Estimates for ideal, clean interfaces

## P6$_{3}$/mmc Zr(0001)/I$\bar{4}$2d AgGaS$_{2}$(101) stack
ML-r²SCAN+rVV10 results
remark: this method failed a lab check: work of separation
work of separation: 2.96 J/m²

## Cmc2$_{1}$ Sr$_{2}$Nb$_{2}$O$_{7}$(010)/P6$_{3}$/mmc TlInS$_{2}$(10$\bar{1}$2) stack
ML-r²SCAN+rVV10 results
work of separation: 0.48 J/m²

## Im$\bar{3}$m Na(110)/Pm$\bar{3}$m MgPd(100) stack
ML-r²SCAN+rVV10 results
work of separation: 1.76 J/m²

## Pm$\bar{3}$m Sc$_{3}$InN(111)/P4/nmm CuMnAs(100) stack
ML-r²SCAN+rVV10 results
work of separation: 2.46 J/m²

## Fm$\bar{3}$m LaH$_{2}$(111)/P$\bar{3}$m1 Mg$_{3}$Sb$_{2}$(10$\bar{1}$1) stack
ML-r²SCAN+rVV10 results
remark: this method failed a lab check: work of separation
work of separation: 1.12 J/m²

## R3m Sb$_{2}$TeSe$_{2}$(0001)/Pca2$_{1}$ HfO$_{2}$(110) stack
ML-r²SCAN+rVV10 results
work of separation: 0.51 J/m²

## Fm$\bar{3}$m TaN(100)/P$\bar{3}$m1 HfS$_{2}$(0001) stack
ML-r²SCAN+rVV10 results
remark: this method failed a lab check: work of separation
work of separation: 1.39 J/m²

## Ni(001) on Ta2O5(100) (B-type pentoxide structure)
ML-r²SCAN+rVV10 results
remark: this method failed a lab check: a work of adhesion's change between two substrates
work of separation: 1.44 J/m²

## Pnma MoGe$_{2}$(101)/Fm$\bar{3}$m Li$_{3}$Sb(100) stack
ML-r²SCAN+rVV10 results
remark: this method failed a lab check: work of separation
work of separation: 1.57 J/m²

## Pm$\bar{3}$n Cr$_{3}$Si(110)/C2 Ni$_{5}$Ge$_{3}$(100) stack
ML-r²SCAN+rVV10 results
work of separation: 5.16 J/m²

## I4/mmm TiAl$_{3}$(101)/P4$_{2}$/mnm ZnF$_{2}$(100) stack
ML-r²SCAN+rVV10 results
remark: this method failed a lab check: work of separation
work of separation: 2.17 J/m²

## Cmcm Pd$_{3}$Te$_{2}$(010)/I$\bar{4}$2d CaGeN$_{2}$(001) stack
ML-r²SCAN+rVV10 results
remark: this method failed a lab check: work of separation
work of separation: 1.6 J/m²

## P63/mmc Re(0001) on R-3c GaF3(10-14)
ML-r²SCAN+rVV10 results
remark: this method failed a lab check: work of separation
work of separation: 1.33 J/m²

## R$\bar{3}$m YOF(0001)/Pmn2$_{1}$ Cu$_{2}$CdGeS$_{4}$(010) stack
ML-r²SCAN+rVV10 results
work of separation: 0.39 J/m²

## P6$_{3}$/mmc CuS(0001)/Cmcm Fe$_{3}$Al$_{2}$Si$_{4}$(010) stack
ML-r²SCAN+rVV10 results
work of separation: 2.48 J/m²

## P6$_{3}$/mmc Ti$_{3}$AlC$_{2}$(0001)/R$\bar{3}$m TlSbTe$_{2}$(0001) stack
ML-r²SCAN+rVV10 results
remark: this method failed a lab check: work of separation
work of separation: 1.76 J/m²

## Pm$\bar{3}$m NbIr$_{3}$(100)/P6$_{3}$/mmc TlInS$_{2}$(10$\bar{1}$0) stack
ML-r²SCAN+rVV10 results
remark: this method failed a lab check: work of separation
work of separation: 2.33 J/m²

## Pm$\bar{3}$m VTc(110)/P$\bar{6}$m2 WN(10$\bar{1}$0) stack
ML-r²SCAN+rVV10 results
work of separation: 3.6 J/m²

## Pm$\bar{3}$n Mo$_{3}$Ga(100)/I4/mmm Pa(101) stack
ML-r²SCAN+rVV10 results
work of separation: 4.62 J/m²

## F$\bar{4}$3m TaRuSb(110)/Fd$\bar{3}$m C(110) stack
ML-r²SCAN+rVV10 results
work of separation: 4.23 J/m²

## P6/mmm ThIr$_{5}$(0001)/Pm$\bar{3}$m VRh$_{3}$(100) stack
ML-r²SCAN+rVV10 results
work of separation: 5.82 J/m²

## I4/mcm Cr5B3(001) on I4/mmm ZrH2(101)
ML-r²SCAN+rVV10 results
work of separation: 3.75 J/m²

## R-3m GaGeTe(0001) on P-3m1 AgScSe2(0001)
ML-r²SCAN+rVV10 results
work of separation: 0.63 J/m²

## P6$_{3}$/mmc Lu(10$\bar{1}$1)/P6$_{3}$/mmc Zr(10$\bar{1}$1) stack
ML-r²SCAN+rVV10 results
work of separation: 2.96 J/m²

## P63/mmc Ho(0001) on I4/mmm TiGa3(101)
ML-r²SCAN+rVV10 results
work of separation: 3.18 J/m²

## Pm$\bar{3}$m TbMg(110)/Fm$\bar{3}$m CeO$_{2}$(110) stack
ML-r²SCAN+rVV10 results
remark: this method failed a lab check: work of separation
work of separation: 2.7 J/m²

## P-6m2 InSe(0001) on P42/nmc ZrO2(001)
ML-r²SCAN+rVV10 results
work of separation: 0.32 J/m²

## Pm$\bar{3}$m SrTl(110)/P6$_{3}$/mmc CaIn$_{2}$P$_{2}$(10$\bar{1}$0) stack
ML-r²SCAN+rVV10 results
remark: this method failed a lab check: work of separation
work of separation: 0.78 J/m²

## I4$_{1}$md TaAs(103)/Fd$\bar{3}$m C(100) stack
ML-r²SCAN+rVV10 results
remark: this method failed a lab check: work of separation
work of separation: 2.24 J/m²

## R$\bar{3}$m Y$_{2}$C(0001)/P6$_{3}$/mmc Ta$_{2}$GaC(0001) stack
ML-r²SCAN+rVV10 results
work of separation: 3.22 J/m²

## Fm-3m NaCl(110) on Pnma Sr3SiO(001)
ML-r²SCAN+rVV10 results
work of separation: 0.56 J/m²

## Pm$\bar{3}$n V$_{3}$Sn(100)/Fd$\bar{3}$m Bi$_{2}$Ir$_{2}$O$_{7}$(100) stack
ML-r²SCAN+rVV10 results
work of separation: 4.67 J/m²